Approximate values from a learned model for known or invented materials.

When largely disordered MoSr/amorphous ZrO2, with 4.5 O/nm² at the interface is calculated with ML-r²SCAN (remark: a learned potential made the glass; this method failed a lab check), the effective metal work function is 3.45 eV.

When crystalline PtC/amorphous Al2O3, with 7 O/nm² at the interface is calculated with ML-r²SCAN (remark: a learned potential made the glass; this method failed a lab check), the effective metal work function is 5.56 eV.

We ran ML-r²SCAN on crystalline Re on amorphous HfSiO4 with 4.5 O/nm² between them (remark: a learned potential made the glass; this method failed a lab check) and found that its effective metal work function is 4.91 eV.

When Be3Co/amorphous Al2O3, with 2 O/nm² at the interface is calculated with ML-r²SCAN (remark: a learned potential made the glass; this method failed a lab check), the effective metal work function is 3.77 eV.

We ran ML-r²SCAN on crystalline Hf3Ta/amorphous ZrO2 (remark: a learned potential made the glass; this method failed a lab check) and found that its effective metal work function is 3.58 eV.

We ran ML-r²SCAN on RePd/amorphous Al2O3 (remark: a learned potential made the glass; this method failed a lab check) and found that its effective metal work function is 4.62 eV.

When HfFe3/amorphous HfO2 is calculated with ML-r²SCAN (remark: a learned potential made the glass; this method failed a lab check), the effective metal work function is 3.78 eV.

When crystalline Ti3Nb/amorphous ZrO2, with 2 O/nm² at the interface is calculated with ML-r²SCAN (remark: a learned potential made the glass; this method failed a lab check), the effective metal work function is 3.56 eV.

When Re3Ta/amorphous HfSiO4, with 7 O/nm² at the interface is calculated with ML-r²SCAN (remark: a learned potential made the glass; this method failed a lab check), the effective metal work function is 4.89 eV.

We ran ML-r²SCAN on crystalline TiN on amorphous HfO2 (remark: a learned potential made the glass; this method failed a lab check) and found that its effective metal work function is 3.67 eV.

We ran ML-r²SCAN on TiHf/amorphous HfO2 (remark: a learned potential made the glass; this method failed a lab check) and found that its effective metal work function is 3.55 eV.

We ran ML-r²SCAN on crystalline Zr3YN4 on amorphous ZrO2 with 7 O/nm² between them (remark: a learned potential made the glass; this method failed a lab check) and found that its effective metal work function is 4.11 eV.

We ran ML-r²SCAN on Sb3Hf on amorphous SiO2 (remark: a learned potential made the glass; this method failed a lab check) and found that its effective metal work function is 4.36 eV.

When Ca3Ir on amorphous HfO2 with 7 O/nm² between them is calculated with ML-r²SCAN (remark: a learned potential made the glass; this method failed a lab check), the effective metal work function is 3.42 eV.

When BiPt/amorphous SiO2 is calculated with ML-r²SCAN (remark: a learned potential made the glass; this method failed a lab check), the effective metal work function is 3.86 eV.

When largely disordered CdPt/amorphous HfO2 is calculated with ML-r²SCAN (remark: a learned potential made the glass; this method failed a lab check), the effective metal work function is 4.54 eV.

We ran ML-r²SCAN on crystalline YZrN2/amorphous Al2O3 (remark: a learned potential made the glass; this method failed a lab check) and found that its effective metal work function is 3.07 eV.

We ran ML-r²SCAN on LaNi/amorphous Al2O3 (remark: a learned potential made the glass; this method failed a lab check) and found that its effective metal work function is 3.34 eV.

We ran ML-r²SCAN on Tl3Ni/amorphous SiO2 (remark: a learned potential made the glass; this method failed a lab check) and found that its effective metal work function is 3.73 eV.

When IrSc on amorphous ZrO2 is calculated with ML-r²SCAN (remark: a learned potential made the glass; this method failed a lab check), the effective metal work function is 3.72 eV.

When crystalline WPtN2 on amorphous ZrO2 is calculated with ML-r²SCAN (remark: a learned potential made the glass; this method failed a lab check), the effective metal work function is 4.46 eV.

We ran ML-r²SCAN on NbTa/amorphous HfO2, with 2 O/nm² at the interface (remark: a learned potential made the glass; this method failed a lab check) and found that its effective metal work function is 3.85 eV.

When W3Cd/amorphous Al2O3 is calculated with ML-r²SCAN (remark: a learned potential made the glass; this method failed a lab check), the effective metal work function is 4.03 eV.

We ran ML-r²SCAN on MnRh/amorphous HfO2 (remark: a learned potential made the glass; this method failed a lab check) and found that its effective metal work function is 4.43 eV.